Learned estimates of DFT results:

[ML-r²SCAN+rVV10] terbium oxytelluride (101) [I4/mmm] on zinc chromite (110) [Fd-3m], fit 2 (remark: this method failed a lab check): work of separation = 1.49 J/m²
[ML-r²SCAN+U] rhombohedral Sr9Ni7O21 [R-3c]: hole mass = 17.6 m_e
[ML-DFT-r2SCAN] hafnium in copper at 850 K: free energy of segregation to grain boundaries = -0.82 eV
[ML-r²SCAN+rVV10] a-Ta0.72Si0.14Hf0.1Ti0.04O2.36 (remark: a learned potential made the glass): formation energy = -3.08 eV/atom
[ML-DFT-r2SCAN] monoclinic K6SrV2Fe2O10 [C2/m], (20-1) slab: adsorption energy of F by r2SCAN = -1.94 eV
[ML-DFT-HSE06] orthorhombic BaUTi3P2O13 [Amm2]: electronic permittivity = 3.96
[ML-r²SCAN+rVV10 with HSE06 band edges] C2/m Pt3Si(10-1) on P2/c ZnWO4(110) (remark: this method failed a lab check): electron barrier = 0.87 eV
[ML-DFT-r2SCAN] PtTe2 on AlN(10-10): interface energy = 2.17 J/m²
[ML-r²SCAN with HSE06 band edges] CaSnO3 [Pnma], N on O's site (remark: further charges may be stable): transition level above valence band (+1/0) = 1.55 eV
[ML-DFT-r2SCAN] BaCdAsF [P4/nmm], (112) surface, from the bulk band edges: ionization potential = 3.72 eV
[ML-r²SCAN+U] monoclinic Nd2ZnMnO6 [P21/c]: electron effective mass = 1.85 m_e
[ML-DFT-HSE06] orthorhombic Ni2Pd6Te [Cmmm]: predicted band gap = 0.00 eV
[ML-DFT-r2SCAN] monoclinic Lu2MnTiO6 [P21/c], neutral oxygen monovacancy, O-rich: formation energy = 6.26 eV
[ML-DFT-HSE06] Cu9B7WO22 [Pccn]: electronic permittivity = 3.60
[an ML model of a dielectric-dependent hybrid+SOC] β-Al0.5In0.5GaO3/β-Al1.25Ga0.75O3 on β-Al0.25Ga1.75O3(001) (remark: this method failed a lab check): electron barrier from the first layer into the second = 1.17 eV
[ML-DFT-r2SCAN] Sc2RhMn [P63/mmc]: predicted band gap = 0.00 eV
[ML-DFT-HSE06] monoclinic PdTiO4 [C2/m]: electronic permittivity = 6.25
[ML-DFT-r2SCAN] tetragonal ZrRh2Si2 [I4/mmm], (112) slab: work function = 4.66 eV
[an ML model of a learned potential] amorphous Si88Sc12 oxynitride with 22% N: density = 2.57 g/cm³
[ML-DFT-HSE06] orthorhombic Ca3PtSb2 [Pnma]: predicted band gap = 0.22 eV
[ML-r²SCAN+U] tetragonal Fe2SeO6 [P42/mnm], (110) slab, from the bulk band edges: ionization potential = 7.96 eV
[ML-DFT-r2SCAN] PrNiZn4 [P-6m2]: plasma frequency = 4.41 eV
[ML-DFT-r2SCAN] copper diselenide deposited on Cd2SeTe(001): interface energy = 0.32 J/m²
[ML-r²SCAN+rVV10] monoclinic Cs2GaAlSe3S [C2/c], (201) slab: surface energy = 0.24 J/m2